Compound & Space group & Case & Functional & Remark & Result \\
\hline
Mg2GeO4 & Imma & Li on Mg's site, in the growth that favours it most & ML-r2SCAN with HSE06 band edges & further charges may be stable & formation energy with the Fermi level at midgap 0.79 eV \\
monoclinic LiAgGa2O4 & #7 & Mg-for-Ga substitution & an ML model of the study of a defect (r2SCAN, against HSE06's band edges, with one trapped carrier's self-interaction removed) & further charges may be stable & defect formation energy at mid-gap under the most favorable growth conditions 0.89 eV \\
orthorhombic Si & #63 & substitutional P dopant, in the growth that favours it most & ML-r2SCAN with HSE06 band edges & further charges may be stable & formation energy with the Fermi level at midgap 0.27 eV \\
hexagonal Ba4Hf3TiSe12 & #185 & H interstitial, in the growth that favours it most & ML-r2SCAN+rVV10 with HSE06 band edges & further charges may be stable & formation energy with the Fermi level at midgap 0.89 eV \\
monoclinic IrSbSe & #14 & Sb-on-Se antisite, in the growth that favours it most & ML-r2SCAN with HSE06 band edges & further charges may be stable & formation energy with the Fermi level at midgap 0.46 eV \\
Zn3S2F2 & I213 & interstitial Zn, in the growth that favours it most & ML-r2SCAN+rVV10 with HSE06 band edges & further charges may be stable & formation energy with the Fermi level at midgap 0.54 eV \\
AgInS2 & Pna21 & interstitial Zn & an ML model of the study of a defect (r2SCAN, against HSE06's band edges) & further charges may be stable & defect formation energy at mid-gap under the most favorable growth conditions 1.49 eV \\
monoclinic ZrSi2O6 & #15 & Br interstitial & an ML model of the study of a defect (r2SCAN, against HSE06's band edges, with one trapped carrier's self-interaction removed) & further charges may be stable & defect formation energy at mid-gap under the most favorable growth conditions 3.25 eV \\
orthorhombic KTbCdTe3 & #63 & Tb interstitial, in the growth that favours it most & ML-r2SCAN+rVV10 with HSE06 band edges & further charges may be stable & formation energy with the Fermi level at midgap 2.49 eV \\
monoclinic Zn(N3)2 & #14 & Ga-for-Zn substitution & an ML model of the study of a defect (r2SCAN+rVV10, against HSE06's band edges, with one trapped carrier's self-interaction removed) & further charges may be stable & defect formation energy at mid-gap under the most favorable growth conditions 1.28 eV \\
SO2 & R-3m & S vacancy, in the growth that favours it most & ML-r2SCAN+rVV10 with HSE06 band edges & further charges may be stable & formation energy with the Fermi level at midgap 1.86 eV \\
Rb2GeSe3 & P-1 & Rb vacancy, in the growth that favours it most & ML-r2SCAN+rVV10 with HSE06 band edges & further charges may be stable & formation energy with the Fermi level at midgap 0.54 eV \\
orthorhombic HgZn2S3 & #44 & Hg vacancy defect, in the growth that favours it most & ML-r2SCAN with HSE06 band edges & further charges may be stable & formation energy with the Fermi level at midgap 1.53 eV \\
monoclinic Ga3AlN4 & #8 & Ti-for-Al substitution & an ML model of the study of a defect (r2SCAN, against HSE06's band edges, with one trapped carrier's self-interaction removed) & further charges may be stable & defect formation energy at mid-gap under the most favorable growth conditions 0.45 eV \\
cubic GaMo4Se4S4 & #216 & Al interstitial, in the growth that favours it most & ML-r2SCAN+rVV10 with HSE06 band edges & further charges may be stable & formation energy with the Fermi level at midgap 2.49 eV \\
YInS3 & Cmc21 & In on Y's site, in the growth that favours it most & ML-r2SCAN+rVV10 with HSE06 band edges & further charges may be stable & formation energy with the Fermi level at midgap 0.20 eV \\
rhombohedral Tl2CaTe2 & #166 & H interstitial, in the growth that favours it most & ML-r2SCAN+rVV10 with HSE06 band edges & further charges may be stable & formation energy with the Fermi level at midgap 1.19 eV \\
rhombohedral BaSnF6 & #148 & Y-for-Ba substitution, in the growth that favours it most & ML-r2SCAN with HSE06 band edges & further charges may be stable & formation energy with the Fermi level at midgap 0.00 eV \\
rhombohedral SrB2Se4 & #146 & F-for-Se substitution & an ML model of the study of a defect (r2SCAN+rVV10, against HSE06's band edges) & further charges may be stable & defect formation energy at mid-gap under the most favorable growth conditions 1.68 eV \\
MoSeS & P-3m1 & Si on S's site & an ML model of the study of a defect (r2SCAN+rVV10, against HSE06's band edges) & further charges may be stable & defect formation energy at mid-gap under the most favorable growth conditions 2.23 eV \\
monoclinic Lu2SiO5 & #15 & H interstitial, in the growth that favours it most & ML-r2SCAN with HSE06 band edges & further charges may be stable & formation energy with the Fermi level at midgap 1.03 eV \\
monoclinic ScNb3N6 & #11 & Cl interstitial & an ML model of the study of a defect (r2SCAN, against HSE06's band edges) & further charges may be stable & defect formation energy at mid-gap under the most favorable growth conditions 6.34 eV \\
orthorhombic SrCs2SnSe4 & #23 & Cs vacancy defect, in the growth that favours it most & ML-r2SCAN+rVV10 with HSE06 band edges & further charges may be stable & formation energy with the Fermi level at midgap 0.32 eV \\
orthorhombic WMoO6 & #38 & W-on-Mo antisite, in the growth that favours it most & ML-r2SCAN with HSE06 band edges & further charges may be stable & formation energy with the Fermi level at midgap 0.25 eV \\
hexagonal LiBaAs & #187 & S-for-As substitution, in the growth that favours it most & ML-r2SCAN+rVV10 with HSE06 band edges & further charges may be stable & formation energy with the Fermi level at midgap 0.07 eV \\
zinc blende BN & - & Mg-for-B substitution & an ML model of the study of a defect (r2SCAN, against HSE06's band edges) & further charges may be stable & defect formation energy at mid-gap under the most favorable growth conditions 4.82 eV \\
orthorhombic Zn2CdSiS4 & #31 & Zn-on-Cd antisite, in the growth that favours it most & ML-r2SCAN with HSE06 band edges & further charges may be stable & formation energy with the Fermi level at midgap 0.04 eV \\
tetragonal Ag2BeSnSe4 & #121 & Cr-for-Sn substitution, in the growth that favours it most & ML-r2SCAN+rVV10 with HSE06 band edges & further charges may be stable & formation energy with the Fermi level at midgap 1.21 eV \\
orthorhombic Sr2Al6O11 & #58 & S interstitial, in the growth that favours it most & ML-r2SCAN with HSE06 band edges & further charges may be stable & formation energy with the Fermi level at midgap 3.33 eV \\
tetragonal Sc2WO6 & #136 & Cl-for-O substitution, in the growth that favours it most & ML-r2SCAN with HSE06 band edges & further charges may be stable & formation energy with the Fermi level at midgap 1.06 eV \\
Sc2Mo3O12 & P21/c & Mg on Sc's site, in the growth that favours it most & ML-r2SCAN with HSE06 band edges & further charges may be stable & formation energy with the Fermi level at midgap 0.79 eV \\
tetragonal Nd4SiO8 & #85 & Si-on-Nd antisite, in the growth that favours it most & ML-r2SCAN with HSE06 band edges & further charges may be stable & formation energy with the Fermi level at midgap 2.16 eV \\